Surrogate-model predictions

1. Fm-3m palladium (110)/I4/m digallium pentatelluride (121) interface: ML-predicted r2SCAN+rVV10 (remark: this method failed a lab check: work of separation) work of separation (WoS) 2.7 J/m2
2. Fm-3m rubidium hexachlorotellurate (100)/Cmc21 disilicon dinitride oxide (110) interface: ML-predicted r2SCAN+rVV10 work of separation (WoS) 0.6 J/m2
3. Pnma nickel germanide (101)/R-3m Bi3Se4 (0001) interface: ML-predicted r2SCAN+rVV10 work of separation (WoS) 1.4 J/m2
4. Cmcm LaRh (010)/I41/amd thorium tetrachloride (101) interface: ML-predicted r2SCAN+rVV10 (remark: this method failed a lab check: work of separation) work of separation (WoS) 0.6 J/m2
5. P4/nmm AgLaOS(001) on I41/amd BaCu2O2(001): ML-predicted r2SCAN+rVV10 work of separation (WoS) 1.8 J/m2
6. I4/mmm Gd2BiO2(001) on I4/mcm AgAuF4(100): ML-predicted r2SCAN+rVV10 (remark: this method failed a lab check: work of separation) work of separation (WoS) 5.9 J/m2
7. Im-3m tungsten (110)/Fm-3m lanthanum bismuthide (100) interface: ML-predicted r2SCAN+rVV10 work of separation (WoS) 2.2 J/m2
8. Fd-3m LiGa (111)/Fm-3m niobium nitride (100) interface: ML-predicted r2SCAN+rVV10 work of separation (WoS) 1.5 J/m2
9. Fm-3m Rh(111) on I-42m Cu2CdGeTe4(103): ML-predicted r2SCAN+rVV10 (remark: this method failed a lab check: work of separation) work of separation (WoS) 2.3 J/m2
10. Fm-3m lead (110)/Fm-3m scandium monosulfide (100) interface: ML-predicted r2SCAN+rVV10 work of separation (WoS) 0.7 J/m2
11. P63/mmc Ti2GaN (0001)/Fm-3m niobium nitride (100) interface: ML-predicted r2SCAN+rVV10 work of separation (WoS) 3.6 J/m2
12. Fm-3m titanium nitride (100)/I4/mcm rubidium azide (001) interface: ML-predicted r2SCAN+rVV10 (remark: this method failed a lab check: work of separation) work of separation (WoS) 0.6 J/m2
13. Pm-3m Ti3InN (110)/Pnma Sr3GeO (100) interface: ML-predicted r2SCAN+rVV10 (remark: this method failed a lab check: work of separation) work of separation (WoS) 1.8 J/m2
14. Pnma Pt2Ge3 (100)/P6/mmm ThNi2 (10-11) interface: ML-predicted r2SCAN+rVV10 work of separation (WoS) 2.9 J/m2
15. P63/mmc potassium bismuthide (0001)/F-43m indium arsenide (110) interface: ML-predicted r2SCAN+rVV10 work of separation (WoS) 0.4 J/m2
16. Pmmn chromium sulfide bromide (001)/P41212 tellurium dioxide (101) interface: ML-predicted r2SCAN+rVV10 work of separation (WoS) 0.2 J/m2
17. Pnma Cr3C2(001) on I-42d CuAlS2(101): ML-predicted r2SCAN+rVV10 (remark: this method failed a lab check: work of separation) work of separation (WoS) 2.1 J/m2
18. Fm-3m iridium (100)/F-43m silicon carbide (100) interface: ML-predicted r2SCAN+rVV10 (remark: this method failed a lab check: work of separation) work of separation (WoS) 6.4 J/m2
19. P-6m2 molybdenum phosphide (10-10)/P63/mmc BaAgP (10-10) interface: ML-predicted r2SCAN+rVV10 (remark: this method failed a lab check: work of separation) work of separation (WoS) 1.1 J/m2
20. gold (111) coating on N-terminated molybdenum mononitride (11−20): ML-predicted r2SCAN+rVV10 (remark: this method has passed no lab check, and failed one on pairs that react) interfacial cleavage energy 0.8 J/m2
21. Sc(0001) on Mo2C(111) (ζ-Fe2N structure): ML-predicted r2SCAN+rVV10 (remark: this method has passed no lab check, and failed one on pairs that react) interfacial cleavage energy 3.9 J/m2
22. F-43m NbRuSb (100)/Pa-3 ruthenium diselenide (100) interface: ML-predicted r2SCAN+rVV10 work of separation (WoS) 2.3 J/m2
23. Fm-3m titanium nitride (100)/Pna21 zinc chloride (010) interface: ML-predicted r2SCAN+rVV10 (remark: this method failed a lab check: work of separation) work of separation (WoS) 0.7 J/m2
24. P42/mnm IrO2(100) on P3121 BiPO4(10-10): ML-predicted r2SCAN+rVV10 (remark: this method failed a lab check: work of separation) work of separation (WoS) 1.5 J/m2
25. R-3m PtCoO2 (01-12)/I4/mmm zirconium dihydride (101) interface: ML-predicted r2SCAN+rVV10 work of separation (WoS) 2.7 J/m2
26. P6/mmm SrAg5 (11-21)/Fd-3m LaPt2 (111) interface: ML-predicted r2SCAN+rVV10 work of separation (WoS) 2 J/m2
27. P63/mmc AuSn (10-10)/P-3m1 erbium oxyselenide (0001) interface: ML-predicted r2SCAN+rVV10 (remark: this method failed a lab check: work of separation) work of separation (WoS) 0.6 J/m2
28. P42/mnm iron(II) fluoride (101)/I41/a barium tungstate (101) interface: ML-predicted r2SCAN+rVV10 work of separation (WoS) 0.6 J/m2
29. P4/mmm TiAl(001) on R-3m RbNdSe2(10-14): ML-predicted r2SCAN+rVV10 (remark: this method failed a lab check: work of separation) work of separation (WoS) 1.5 J/m2
30. Cmcm hafnium digermanide (010)/P63/mcm pentatitanium trisilicide (10-10) interface: ML-predicted r2SCAN+rVV10 work of separation (WoS) 3.8 J/m2
31. Im-3m tungsten (111)/Fm-3m hafnium carbide (100) interface: ML-predicted r2SCAN+rVV10 work of separation (WoS) 3.1 J/m2
32. aluminum (001) coating on tungsten dioxide (111): ML-predicted r2SCAN+rVV10 (remark: this method has passed no lab check, and failed one on pairs that react) interfacial cleavage energy 1.9 J/m2